Surrogate-model predictions

Pm-3m LaZn(100) on Pm-3m TiIr3(110)
functional: ML-estimated r²SCAN+rVV10
work of separation: 4.4 J/m^2

C (100) [Fd3̄m] on Sr₃GeO (010) [Pnma]
functional: ML-estimated r²SCAN+rVV10
work of separation: 1.5 J/m^2

Ag₃Sn (100) [Pmmn] on V₂C (010) [Pbcn]
functional: ML-estimated r²SCAN+rVV10
work of separation: 2.5 J/m^2

Ir (100) [Fm3̄m] on BaZrO₃ (110) [Pm3̄m]
functional: ML-estimated r²SCAN+rVV10
remark: this method failed a lab check: work of separation
work of separation: 1.9 J/m^2

Cu₂GeTe₃ (010) [Imm2] on TaGe₂ (0001) [P6₂22]
functional: ML-estimated r²SCAN+rVV10
work of separation: 1.3 J/m^2

AcH₂ (110) [Fm3̄m] on CdTe (110) [F4̄3m]
functional: ML-estimated r²SCAN+rVV10
remark: this method failed a lab check: work of separation
work of separation: 1 J/m^2

Zr₃AlN (001) [Cmcm] on TbAs (100) [Fm3̄m]
functional: ML-estimated r²SCAN+rVV10
work of separation: 2 J/m^2

ScNi₂ (110) [Fd3̄m] on CoSi₂ (111) [Fm3̄m]
functional: ML-estimated r²SCAN+rVV10
work of separation: 4.3 J/m^2

ZrMo₂ (110) [Fd3̄m] on MnS (100) [Fm3̄m]
functional: ML-estimated r²SCAN+rVV10
remark: this method failed a lab check: work of separation
work of separation: 2.4 J/m^2

ScGe (010) [Cmcm] on ZnAs₂ (100) [P2₁/c]
functional: ML-estimated r²SCAN+rVV10
remark: this method failed a lab check: work of separation
work of separation: 1.1 J/m^2

Ru (0001) [P6₃/mmc] on Pd₃Sn (100) [Pm3̄m]
functional: ML-estimated r²SCAN+rVV10
work of separation: 4.1 J/m^2

Pm-3m SrHg(111) on Fm-3m HfC(100)
functional: ML-estimated r²SCAN+rVV10
work of separation: 1.4 J/m^2

Hf₂N₂S (0001) [P3̄m1] on MgCl₂ (0001) [P3̄m1]
functional: ML-estimated r²SCAN+rVV10
work of separation: 0.3 J/m^2

LaZn (110) [Pm3̄m] on V (110) [Im3̄m]
functional: ML-estimated r²SCAN+rVV10
work of separation: 3 J/m^2

P63/mmc Ti2InN(0001) on P63/mmc Hf3Al3C5(0001)
functional: ML-estimated r²SCAN+rVV10
work of separation: 3.6 J/m^2

P63/mmc Ti3Al(0001) on Fm-3m PrH2(110)
functional: ML-estimated r²SCAN+rVV10
work of separation: 2.1 J/m^2